Machine-learning estimates, not calculations

crystal	method	remark	W<sub>sep</sub> [J/m2]
P6<sub>3</sub>/mmc Mg(10-10) covered by Pm-3m PdCu<sub>3</sub>(111)	estimated r2SCAN+rVV10	-	2.57
I4/mmm VNi<sub>3</sub>(101) covered by Pbcn V<sub>2</sub>C(111)	estimated r2SCAN+rVV10	-	5.07
Fm-3m Pt(111) on I4/mcm Fe2B(101)	estimated r2SCAN+rVV10	-	4.46
P41212 Ti5Si4(001) on R-3m PtCoO2(11-20)	estimated r2SCAN+rVV10	-	4.1
P4/nmm LaSF(001) covered by Im-3m Nb(111)	estimated r2SCAN+rVV10	this method failed a lab check: work of separation	1.83
Pnma GeS(100) covered by Imm2 Cu<sub>2</sub>SnTe<sub>3</sub>(121)	estimated r2SCAN+rVV10	this method failed a lab check: work of separation	0.35
P6<sub>3</sub>/mmc MoSe<sub>2</sub>(0001) covered by Pm-3m SmRh(110)	estimated r2SCAN+rVV10	this method failed a lab check: work of separation	1.1
P63/mmc La(0001) on Fm-3m Ag(110)	estimated r2SCAN+rVV10	-	2.2
Cmcm Pd<sub>3</sub>S(001) covered by P-6m2 MoP(10-10)	estimated r2SCAN+rVV10	-	2.51
Im-3m Fe(110) covered by Pmmn RuB<sub>2</sub>(100)	estimated r2SCAN+rVV10	-	4.24
Pa-3 PdAs<sub>2</sub>(100) covered by R-3m HgIn(10-14)	estimated r2SCAN+rVV10	-	1.38
P-4m2 InGaP<sub>2</sub>(112) [zincblende (110)] covered by I-42d CuAlS<sub>2</sub>(101)	estimated r2SCAN+rVV10	-	0.95
Pbam PbZrO<sub>3</sub>(100) covered by F-43m NbFeSb(110)	estimated r2SCAN+rVV10	-	1.09
P-3m1 PtSe2(0001) on Fm-3m VH2(110)	estimated r2SCAN+rVV10	-	1.12
Imm2 Cu2GeTe3(010) on Im-3m Fe(110)	estimated r2SCAN+rVV10	-	1.85
Pm-3m MgPd(100) covered by P6<sub>3</sub>/mmc Ti<sub>2</sub>AlC(0001)	estimated r2SCAN+rVV10	-	4.09
P4/mmm Sr2Nb5O9(001) on P-6m2 MoP(10-11)	estimated r2SCAN+rVV10	-	2.08
Im-3m Fe(111) covered by R-3m PtTe(0001)	estimated r2SCAN+rVV10	-	2.59
Im-3m Li(111) on Cmcm Sr3Sn2O7(100)	estimated r2SCAN+rVV10	this method failed a lab check: work of separation	1.14
P42/mnm CoGa3(001) on P-3m1 Zr5Te6(10-11)	estimated r2SCAN+rVV10	-	1.67
Fm-3m NiSi2(110) on P-4m2 InGaSb2(100) [zincblende (110)]	estimated r2SCAN+rVV10	this method failed a lab check: work of separation	1.04
Pm-3m AuZn(110) covered by I4/mcm V<sub>5</sub>Si<sub>3</sub>(100)	estimated r2SCAN+rVV10	-	3.25
Pnnm In<sub>4</sub>Se<sub>3</sub>(010) covered by Fm-3m Cu(110)	estimated r2SCAN+rVV10	this method failed a lab check: work of separation	1.12
I4/mmm Ba<sub>4</sub>Sb<sub>2</sub>O(001) covered by P6<sub>3</sub>mc GaN(10-10)	estimated r2SCAN+rVV10	-	1.52
Fm-3m Th(111) covered by P4<sub>2</sub>/mnm Ti<sub>2</sub>N(210)	estimated r2SCAN+rVV10	-	2.73
P-62m CaAgAs(0001) covered by Fm-3m Rb<sub>2</sub>SnCl<sub>6</sub>(111)	estimated r2SCAN+rVV10	-	0.87
P6/mmm LaGa<sub>2</sub>(0001) covered by P6<sub>3</sub>/mmc Ta<sub>3</sub>AlC<sub>2</sub>(0001)	estimated r2SCAN+rVV10	-	3.67
I4/mmm TiAl<sub>3</sub>(001) covered by Cmcm YGe(001)	estimated r2SCAN+rVV10	-	2.28
Pm-3m CoAl(100) covered by Pm-3m NiAl(110)	estimated r2SCAN+rVV10	-	4.8
P6/mmm ZrB2(10-11) on P-62m TaN(10-11)	estimated r2SCAN+rVV10	-	3.35
Pmc2<sub>1</sub> AlInN<sub>2</sub>(100) [wurtzite (11-20)] covered by Fm-3m AgBr(110)	estimated r2SCAN+rVV10	-	1.05
Fm-3m Co2FeAl(110) on Cmmm BiTi8O7(010)	estimated r2SCAN+rVV10	-	2.66